Rb₂PtS₂(011) with an AlInAs₂(100) [zincblende (110)] overlayer was studied in ML-r2SCAN+rVV10 (remark: this method failed a lab check), where its interface separation energy equals 0.3 J/m^2.